Formula, Symmetry, Functional, Hole density of states mass [m_e]
Eu3Zn9Si2P2Se14, R3, ML-DFT-r2SCAN, 18.3
CsLuUSe5, Cmcm, ML-r2SCAN+rVV10, 3.45
K2NaVTe4, I-42m, ML-r2SCAN+rVV10, 1.37
Sr₂Pd₃O₈, C2/m, ML-DFT-r2SCAN, 5.8
Ba₅Sr₅In₂W₈O₂₉, Cm, ML-r2SCAN+U, 2.67
YBr₂Cl, P2₁/m, ML-r2SCAN+rVV10, 2.54
RbNaBeF4, P21/m, ML-DFT-r2SCAN, 13.7
Cs₅GeP₃, P2₁/c, ML-DFT-r2SCAN, 4.3
Si₅H₅AgO₄, P2₁, ML-r2SCAN+rVV10, 4.1
lanthanum sesquioxide, R3̄c, ML-DFT-r2SCAN, 6.9
CsLuUO₅, P1̄, ML-r2SCAN+rVV10, 4.7
Ca₈NbO₃F₁₅, P2₁, ML-DFT-r2SCAN, 15.0
RbSb(SeO3)2, C2/c, ML-DFT-r2SCAN, 5.0
Tl₇Mo₇O₃₀, R3̄, ML-r2SCAN+U, 8.2
MnInVCl₆, C2, ML-r2SCAN+U+rVV10, 1.80
Ce(HSrO₂)₃, R3m, ML-r2SCAN+U, 19.8
Mn(SeO₄)₂, C2/m, ML-r2SCAN+rVV10, 8.8
CuMoSeO₆, P4̄2₁m, ML-r2SCAN+rVV10, 5.9
CdBO₂(OH), P2₁/c, ML-DFT-r2SCAN, 5.5
Rb₄Sc₃YS₈, R3̄m, ML-r2SCAN+rVV10, 1.70
Cs₂CaPuS₄, P2/m, ML-r2SCAN+rVV10, 1.63
Cs₄Na₃Tb₂Ag₂BiCl₁₈, Pbam, ML-r2SCAN+rVV10, 4.9
Ca₂TeMoO₆, P2₁/c, ML-r2SCAN+U, 3.55
BaCaUI₅Br₃, Cc, ML-r2SCAN+rVV10, 6.9
LiYGeO₄, C2/c, ML-DFT-r2SCAN, 5.1
KLi₂BO₃, Pnma, ML-r2SCAN+rVV10, 7.8
Ba₃InAs₃, R3̄, ML-r2SCAN+rVV10, 2.06
Sr2HfTi2W2O14, I-4, ML-DFT-r2SCAN, 8.8
Be₂RhBr₈, Cm, ML-r2SCAN+U+rVV10, 5.3
NaSm2IrO6, P21/c, ML-DFT-r2SCAN, 8.8
Gd₃Mg₂GaO₈, Ibca, ML-DFT-r2SCAN, 4.6
ordered LuI₂.₅Cl₀.₅, F222, ML-DFT-r2SCAN, 1.86